{"compound": "alphaII-VO(PO4)", "method": "ML-r²SCAN", "ε(0)": 11.9}
{"compound": "(110) cubic antiperovskite Sr3BiN surface", "system": "from the bulk band edges", "method": "ML-HSE", "VBM depth below vacuum [eV]": 1.79}
{"compound": "K3AcTe2O9", "space_group": "P-3m1, no. 164", "method": "ML-r²SCAN", "estimated bandgap [eV]": 1.55}
{"compound": "Nd2O2(SO4)", "space_group": "C2/c, no. 15", "system": "(20-1)-oriented surface", "method": "ML-r²SCAN", "surface formation energy [J m-2]": 0.78}
{"compound": "palladium silicide (Pd8Si)", "space_group": "C2/m, no. 12", "system": "(001)-oriented surface", "method": "ML-RPBE", "RPBE adsorption energy of C [eV]": 2.12}
{"compound": "RbGaAl2Br8", "space_group": "R-3", "method": "ML-r²SCAN+rVV10", "incompressibility [GPa]": 13.0}
{"compound": "holmium tungsten carbide (Ho2W2C3)", "space_group": "C2/m, no. 12", "method": "ML-GGA-PBEsol", "modulus of rigidity (G) [GPa]": 119}
{"compound": "In(101) on YF3(010) (β-YF3 structure)", "method": "ML-r²SCAN+rVV10", "remark": "this method failed a lab check", "ideal work of separation (W_sep) [J m-2]": 0.27}
{"compound": "InxGa1−xAs (x = 0.5)/In0.3125Al0.375Ga0.3125As0.6875Sb0.3125 heterojunction (substrate: InAs(001))", "method": "ML-HSE06 + spin-orbit coupling", "remark": "this method failed a lab check", "CBO (In0.3125Al0.375Ga0.3125As0.6875Sb0.3125 − In0.5Ga0.5As) [eV]": 0.52}
{"compound": "film of Ta3Au on germanium (100)", "method": "ML-r²SCAN with HSE06 band edges", "remark": "this method failed a lab check", "Schottky barrier Φ_n [eV]": 0.52}
{"compound": "YCu5 (10-10) on top of lithium zinc nitride (110)", "method": "ML-r²SCAN+rVV10 with HSE06 band edges", "remark": "this method failed a lab check", "Schottky barrier Φ_n [eV]": 0.41}
{"compound": "scandium uranium telluride (Sc2UTe)", "space_group": "P-6m2, no. 187", "method": "ML-r²SCAN", "estimated bandgap [eV]": 0.00}
{"compound": "Pr-Pd-Pb compound Pr2Pd2Pb", "space_group": "P4/mbm, no. 127", "method": "ML-r²SCAN", "ΔH_f [eV per atom]": -0.86}
{"compound": "amorphous silicon lanthanum oxynitride (La/(Si+La) = 0.4, N/(N+O) = 0.26)", "method": "an ML model of a learned potential", "density (d) [g cm⁻³]": 4.40}
{"compound": "barium copper sulfide (BaCu2S2)", "space_group": "I4/mmm, no. 139", "system": "H_i", "method": "ML-HSE", "remark": "further charges may be stable", "trap level E_t − E_v (1+/0) [eV]": 0.91}
{"compound": "Ta7Tl2Pb7O22F7", "space_group": "P21, no. 4", "method": "ML-r²SCAN", "electron band mass [mₑ]": 1.13}
{"compound": "amorphous La0.56Si0.28Mg0.16O1.56", "method": "ML-r²SCAN", "remark": "a learned potential made the glass", "per-atom formation energy [eV per atom]": -3.41}
{"compound": "F2NiSe7", "space_group": "C2/m, no. 12", "system": "paired Ni-on-F and F-on-Ni antisites, charge: 0", "method": "ML-r²SCAN+rVV10", "swap energy ΔE_swap for two nearby atoms [eV]": 1.39}
{"compound": "MnCr3F12", "space_group": "C2/c", "method": "ML-r²SCAN+U", "incompressibility [GPa]": 46.5}
{"compound": "Cs-In-Ga compound Cs3In5Ga4", "space_group": "I-4m2, no. 119", "method": "ML-r²SCAN", "electron band mass [mₑ]": 0.238}
{"compound": "Ga3CoSn4O14", "space_group": "Fd-3m", "method": "ML-r²SCAN", "remark": "without LO-TO splitting", "highest Γ-point phonon frequency [cm^-1]": 790}
{"compound": "amorphous La0.73Al0.14Zr0.07Hf0.06O1.565", "method": "ML-r²SCAN+rVV10", "remark": "a learned potential made the glass", "energy of formation ΔE_f [eV per atom]": -3.66}
{"compound": "magnesium vanadium oxide (Mg2VO3)", "space_group": "Cmmm, no. 65", "method": "ML-r²SCAN", "ε(0)": 9.7}
{"compound": "film of tungsten disilicide on AlGaAs2 (001)", "method": "ML-r²SCAN", "interface energy [J m-2]": 2.10}
{"compound": "MgGeXe2Cl6F4", "space_group": "P2", "method": "ML-r²SCAN", "r2SCAN-calculated ε_inf": 2.74}
{"compound": "vanadium titanium boride (V2TiB2)", "space_group": "Cmmm, no. 65", "system": "(021)-oriented surface", "method": "ML-r²SCAN", "E_vac − E_F [eV]": 4.22}
{"compound": "ErAsO4", "space_group": "I41/amd", "method": "ML-r²SCAN", "ε(0)": 9.4}
{"compound": "amorphous barium aluminum zirconium oxynitride (Al/(Ba+Al+Zr) = 0.38, Zr/(Ba+Al+Zr) = 0.16, N/(N+O) = 0.14)", "method": "ML-r²SCAN with HSE06's shift", "remark": "a learned potential made the glass; this method failed a lab check", "estimated Tauc bandgap E_g [eV]": 3.92}
{"compound": "Fm-3m Ar(111) on F-43m InP(110), fit 2", "method": "ML-r²SCAN+rVV10 with HSE06 band edges", "VBO (Ar − InP) [eV]": -5.64}
{"compound": "film of gadolinium diboride on cadmium sulfide (10-10)", "method": "ML-r²SCAN with HSE06 band edges", "remark": "this method failed a lab check; 4f levels left out", "Schottky barrier Φ_n [eV]": 0.01}
{"compound": "(010) SrGa2SeS3 surface", "space_group": "Fddd, no. 70", "method": "ML-r²SCAN+rVV10", "surface formation energy [J m-2]": 0.61}
{"compound": "monolayer GaTe on Pd(110)", "method": "ML-r²SCAN+rVV10", "unrelaxed work of adhesion [J m-2]": 1.57}